# Approximate values from a learned model for possibly hypothetical materials (not simulated directly)

Formula & Symmetry & Functional & Permittivity at 633 nm (ε2) \\
\hline
rhombohedral BaSr2Sc2Sn2 & No. 166 & ML-r²SCAN & 13.4 \\
LaYNi14As4 & I4/mmm & ML-r²SCAN & 19.2 \\